NbI3 in C2/m
functional: ML-r2SCAN+rVV10
bulk modulus K: 16.8 GPa

In2Pt2Te5 in C2/m
functional: ML-r2SCAN+rVV10
bulk modulus K: 36.6 GPa

As3In4S10 in P-1
functional: ML-r2SCAN+rVV10
bulk modulus K: 27.1 GPa

Ca8Cd2Ga2Pt3Zn3 in I-4m2
functional: ML-r2SCAN+rVV10
bulk modulus K: 50.7 GPa

Mg3Nb2Cd3Te6Ru in Amm2
functional: ML-r2SCAN+rVV10
bulk modulus K: 61 GPa

AcCaF9Rh in Fdd2
functional: ML-r²SCAN
bulk modulus K: 58 GPa

OSSb2Sr5 in P4/mmm
functional: ML-r2SCAN+rVV10
bulk modulus K: 45.3 GPa

B6FeV2 in I-43m
functional: ML-r²SCAN
bulk modulus K: 272 GPa

HfAuAl in Pnma
functional: ML-r²SCAN
bulk modulus K: 150 GPa

Mn3O8S2 in P4332
functional: ML-r2SCAN+U
bulk modulus K: 80 GPa

Au5Sr4Zn3 in P-6m2
functional: ML-r²SCAN
bulk modulus K: 54 GPa

Ca2Se4Sn in Pnma
functional: ML-r²SCAN
bulk modulus K: 35.7 GPa